These calculated values have been blurred a little, so none is exact

We ran approximate HSE06 on vacancy-assisted Sn on Si sites (with V_Si) with charge 0 in SiC (4H, unpaired electrons: 2) and found that its long-range migration barrier (within the (0 0 1) plane) is 6.31 eV.